formula	theory	band offset VBM(film) − VBM(substrate) [eV]
Bi2Se3O10(100) [C2/c] on CdSe(10-10) [P6_3mc]	ML-r²SCAN+rVV10 with HSE06 band edges	-2.49